Calculated results with some random noise added

According to approximate hybrid DFT (HSE06), a complex of boron replacing carbon and a carbon vacancy in 4H-SiC has an acceptor ionization energy (1-/0) of 2.31 eV.
According to approximate hybrid DFT (HSE06), a complex of a hafnium vacancy and a hydrogen interstitial defect in m-HfO2 (remark: the host may rearrange around v_Hf–H_i(-5); v_Hf–H_i(-5) may not be converged; v_Hf(-4) may not be converged) has a binding energy of the complex for V_Hf[4-] + H_i[1-] ⇌ (V_Hf–H_i)[5-] (energy cost of separating the pair) of 0.25 eV.